Properties predicted by machine learning for known or invented materials (not calculations):

amorphous Ti0.6P0.4O2.2/4H-SiC gate stack by ML-r²SCAN with hybrid band edges (remark: a learned potential made the glass; this method failed a lab check) → conduction band offset ΔEc (positive if lower in 4H-SiC) 0.61 eV
NbAl2Zn2 (space group Cmmm) by ML-r²SCAN → formation energy -0.21 eV/atom
SnCdCs2Te4 (space group I-42m) by ML-HSEsol → ε∞ 6.04
Ag2MgGeTe4 (space group I-42m) by ML-r²SCAN+rVV10 → G 12.9 GPa